Estimates for ideal, clean interfaces

formula & method & remark & work of separation [J/m²] \\
\hline
I41md NbAs(101) covered by Pm-3m ScPt(111) & surrogate r2SCAN+rVV10 & - & 2.62 \\
I4/mcm Pt3Ge(101) on P-1 Mg2V2O7(001) & surrogate r2SCAN+rVV10 & this method failed a lab check: work of separation & 0.93 \\
P63/mmc Co(10-11) covered by Fd-3m LaRh2(111) & surrogate r2SCAN+rVV10 & - & 3.05 \\
R-3c GaF3(0001) on R-3 NaBiO3(0001) & surrogate r2SCAN+rVV10 & - & 0.44 \\
P63/mmc Tm(10-11) on I4/mmm SrGa4(112) & surrogate r2SCAN+rVV10 & - & 2.31 \\
P4132 Ta3Al2C(100) covered by Cmcm Nb2B3(010) & surrogate r2SCAN+rVV10 & - & 5.09 \\
VSi2(0001) with a Be(0001) overlayer & surrogate r2SCAN+rVV10 & this method has passed no lab check, and failed one on pairs that react & 2.89 \\
BeAl2O4(101) with a Ga(010) overlayer & surrogate r2SCAN+rVV10 & this method failed a lab check: a work of adhesion's change between two substrates & 0.89 \\